{"compound": "Cs2Na9Mg2Hg9F33", "space_group": "I4/mmm", "method": "ML-HSE06", "predicted energy band gap [eV]": 3.57}
{"compound": "ZnHf2S4", "space_group": "P-3m1", "method": "ML-HSE06", "predicted energy band gap [eV]": 0.00}
{"compound": "Sr3BrF3", "space_group": "C2/m", "method": "ML-HSE06", "predicted energy band gap [eV]": 0.99}
{"compound": "RuYF6", "space_group": "P312", "method": "ML-HSE06", "predicted energy band gap [eV]": 2.72}